Approximate values: calculated results with some random noise added.

Using approximate r²SCAN, we find that the top of the highest hop in which the guest moves for diffusion of calcium-site indium via calcium vacancies in cubic CaF<sub>2</sub> (Fm-3m, fluorite-type, q=-1) is about 2.34 eV.
For the energy relative to the main interface site (as an interstitial, in the interior of Si0.75Ge0.25) of interstitial H at the Si<sub>0.75</sub>Ge<sub>0.25</sub>/Si(001) interface (1.69×10¹⁴ per cm²) (remark: the alloy is an ordered stand-in), approximate HSE yields about 0.0 eV.
The approximate r²SCAN number for the activation energy of diffusion of diffusion of copper-site gallium via copper vacancies in cubic Cu (Fm-3m, fcc) is 1.77 eV.
For the conduction offset (film less substrate) of the CaNb<sub>2</sub>O<sub>4</sub>(010) [Pbcm]/MnF<sub>2</sub>(101) [P4<sub>2</sub>/mnm] interface, approximate r²SCAN+rVV10 with HSE06 band edges yields about 1.91 eV.
With exchange and correlation described by approximate r²SCAN+rVV10 with HSE06 band edges, the hole barrier from the lower sheet into the upper for Mo0.75W0.25S2 on WSSe (remark: this method failed a lab check: barrier for holes) is about 0.72 eV.
Evaluating the binding energy (positive if they attract) (between neutral defects) for the zirconium–aluminum complex (Zr<sub>Hf</sub>–Al<sub>Hf</sub>) in ferroelectric orthorhombic HfO<sub>2</sub> with approximate HSE gives -0.33 eV.
As for diffusion of interstitial copper in cubic SiC (F-43m, 3C, q=+1), the migration barrier (in all three dimensions) with approximate r²SCAN comes out at 1.87 eV.
For a system consisting of a film of VB<sub>2</sub>(10-12) [P6/mmm] on PbSe(100) [Fm-3m] (remark: this method failed a lab check: work of separation), the approximate r²SCAN+rVV10 work of separation is 2.01 J/m².
In the case of amorphous La0.9Zr0.1O1.55 on InGaAs2 (remark: a learned potential made the glass; this method failed its lab check), the electron barrier from approximate r²SCAN with hybrid band edges is about 2.63 eV.
Evaluating the lowest energy found relative to the nearest pair (charge -2, 4.6 Å apart) for La on Hf's site next to N on O's site in HfZrO4 (Pc, an ordered alloy) with approximate r²SCAN gives -0.01 eV.
Property: hole barrier; system: Bi(01-12) [R-3m]/MnF<sub>2</sub>(100) [P4<sub>2</sub>/mnm] (remark: this method failed a lab check: a barrier's change between two metals on one substrate); approximate r²SCAN+rVV10 with HSE06 band edges value: 2.77 eV.
The approximate r²SCAN result for the segregation energy per defect of the Cu Σ9(114) GB + O (interstitial, site 1) is about -0.67 eV.
